Estimates, from a fitted model

For each compound: ML-estimated bulk modulus [GPa]; ML-estimated elastic modulus [GPa]; ML-estimated atomic volume [Å³]
CrSc₂Cu 85 101 17.46
HfMn₅Co 128 194 13.41
Tc₂In₂O₇ 206 222 11.51
ZrGe 130 192 18.64
V₆SiO₈ 190 226 9.90
Se₀.₇₃Te₀.₂₇ 17.4 34.5 28.0
Co₃NiTa₂O₉ 176 188 10.66
Co₀.₉₆Ca₀.₀₂₈₈Mn₀.₀₀₁₂Pb₀.₀₁PdO₃ 194 194 9.96
CsSr₀.₂Ba₀.₈F₃ 35.7 41.4 23.2
NiSb₃ 88 105 23.1
Zr₀.₁Ir₀.₉Te₁.₈ 95 106 23.6
CoAsO₄ 61 103 11.75
Rh₃Si 251 255 13.26
Ca₂FeH₆ 62 115 9.69
Cs₄MnH₈ 12.5 18.5 22.2
Lu₄Ga₁₂SiGe 83 110 18.31
SmGaO₃ 185 232 11.34
IrLuNb 167 147 19.06
Zn₂BiS₅ 36.4 52 22.2
Sm₂P₄Si₂Te₄O₂₅ 63 97 13.30
CdSnBi₂As₄ 47.6 56 26.3
Mg0.98Fe0.02CO3 (R-3c) 114 163 9.29
MgInS 41.6 53 22.7
La6CeMnRe2O19 132 133 13.80
Ti₃Pd (Pm-3n) 137 135 16.14
Ca₂MgTe₀.₇₄Mo₀.₂₆O₆ 140 196 11.66
PdS₆Sb₂ (P4₂/mnm) 34.6 47.3 21.9
Sn₀.₅₄Co₃Ge₀.₄₆C₂ 205 248 10.43
CsNiF4 (P4/n) 26.3 36.5 16.93
ZrZnMo 144 162 17.44
La₂Pd₂O₇ 157 173 13.00
Zn₂Cr (I4/mmm) 95 124 14.21